Rough figures, taken from calculations and perturbed at random

Crystal	Symmetry	Case	Functional	Remark	Result
wurtzite AlN	P6₃mc, No. 186	Ti substitutional on Al adjacent to a Hf substitutional on Al (Ti_Al–Hf_Al)	approximate HSE06	-	transition level above valence band (0/-1) 5.08 eV
cubic BN	-	N vacancy adjacent to a B vacancy (V_N–V_B)	approximate HSE06	-	transition level above valence band (0/-1) 2.21 eV
alpha-quartz SiO₂	P3₂21, No. 154	Mg substitutional on Si adjacent to a F substitutional on O (Mg_Si–F_O)	approximate HSE06	F_O–Mg_Si(-3) may not be converged; at or just beyond a band edge in HSE06	transition level above valence band (-1/-3) 7.8 eV
rhombohedral perovskite LaAlO₃	-	La vacancy (V_La)	approximate HSE06	-	transition level above valence band (-1/-2) 0.3 eV
4H-SiC	-	O substitutional on C adjacent to a B substitutional on Si (O_C–B_Si)	approximate HSE06	-	transition level above valence band (+1/0) 3.16 eV
2H-WS2	P63/mmc	C on S's site next to Nb on W's site	approximate HSE06	-	transition level above valence band (-1/-2) 0.44 eV
cubic Y2O3	Ia-3	Al on Y's site next to a vacancy of O	approximate HSE06	-	transition level above valence band (+2/+1) 3.73 eV
HfSiO4	I41/amd	Si on Hf's site next to Si on Hf's site	approximate HSE06	Si_Hf–Si_Hf(+4) may not be converged	transition level above valence band (+4/+3) 0.06 eV
monoclinic ZrO2	P21/c	Cl on O's site next to a vacancy of Zr	approximate HSE06	Cl_O–v_Zr can rearrange into a lower defect	transition level above valence band (-1/-3) 1.79 eV
monoclinic HfO2	P21/c	N on O's site next to Si on Hf's site	approximate HSE06	N_O–Si_Hf(+5) can rearrange into a lower defect; N_O–Si_Hf(+4) has rearranged away from the named sites	transition level above valence band (+5/+4) 0.09 eV
ZrSiO₄	I4₁/amd, No. 141	N substitutional on O adjacent to a F substitutional on O (N_O–F_O)	approximate HSE06	F_O–N_O(+5) may not be converged; the host may rearrange around F_O–N_O(+5)	transition level above valence band (+5/+2) 0.44 eV
θ-Al2O3	C2/m	Ga on Al's site next to N on O's site	approximate HSE06	-	transition level above valence band (+1/0) 1.08 eV
wurtzite GaN	P63mc	C on Ga's site next to a vacancy of Ga	approximate HSE06	-	transition level above valence band (0/-1) 1.72 eV
cubic Sc₂O₃	Ia-3, No. 206	H interstitial adjacent to a Sc vacancy (Hᵢ–V_Sc)	approximate HSE06	-	transition level above valence band (0/-2) 1.49 eV
2H-WSe₂	-	W vacancy adjacent to a Nb substitutional on W (V_W–Nb_W)	approximate HSE06	-	transition level above valence band (-1/-2) 1.04 eV
molybdenite (MoS₂)	P6₃/mmc, No. 194	S vacancy adjacent to a F substitutional on S (V_S–F_S)	approximate HSE06	-	transition level above valence band (0/-1) 0.6 eV
InGaZnO₄	P2/m, No. 10	O vacancy adjacent to a Mg substitutional on Zn (V_O–Mg_Zn), an ordered alloy	approximate HSE06	-	transition level above valence band (+2/0) 2.48 eV
β-Si₃N₄	-	O substitutional on N adjacent to a Hf substitutional on Si (O_N–Hf_Si)	approximate HSE06	the host may rearrange around Hf_Si–O_N(-1)	transition level above valence band (-1/-3) 4.9 eV
MgO	Fm-3m	B on Mg's site next to Na on Mg's site	approximate HSE06	-	transition level above valence band (-1/-2) 6.34 eV
HfZrO₄	Pc, No. 7	Y substitutional on Hf adjacent to a Sr substitutional on Hf (Y_Hf–Sr_Hf), an ordered alloy	approximate HSE06	-	transition level above valence band (-1/-3) 1 eV
zinc blende GaAs	F-43m, No. 216	Si substitutional on As adjacent to a Ga antisite on the As site (Si_As–Ga_As)	approximate HSE06	-	transition level above valence band (0/-1) 0.32 eV
rutile TiO₂	-	Nb substitutional on Ti adjacent to a Ga substitutional on Ti (Nb_Ti–Ga_Ti)	approximate HSE06	sensitive to the host's soft mode	transition level above valence band (0/-1) 2.91 eV
hexagonal La₂O₃	-	H interstitial (Hᵢ)	approximate HSE06	-	transition level above valence band (+1/-1) 3.59 eV
bixbyite In2O3	Ia-3	W on In's site next to a vacancy of In	approximate HSE06	the host may rearrange around W_In–v_In(+3)	transition level above valence band (+3/0) 1.22 eV
zinc blende SiGe	-	Ge vacancy adjacent to a B substitutional on Si (V_Ge–B_Si), an ordered alloy	approximate HSE06	B_Si–v_Ge(+1) can rearrange into a lower defect; B_Si–v_Ge(0) can rearrange into a lower defect; at or just beyond a band edge in HSE06	transition level above valence band (+1/0) -0.31 eV
tetragonal rutile SnO₂	-	Zn substitutional on Sn adjacent to a Ta substitutional on Sn (Zn_Sn–Ta_Sn)	approximate HSE06	-	transition level above valence band (0/-1) 1.34 eV
zinc blende CdTe	-	Te vacancy adjacent to an Ag substitutional on Cd (V_Te–Ag_Cd)	approximate HSE06	-	transition level above valence band (+1/-1) 1.43 eV
diamond cubic Si	-	P substitutional adjacent to an As substitutional (P_Si–As_Si)	approximate HSE06	-	transition level above valence band (+2/+1) 0.3 eV
wurtzite ZnO	P63mc	Al on Zn's site next to a vacancy of O	approximate HSE06	-	transition level above valence band (+3/+1) 1.67 eV
β-Ga2O3	C2/m	Hf on Ga's site next to Zn on Ga's site	approximate HSE06	-	transition level above valence band (+1/0) -0.04 eV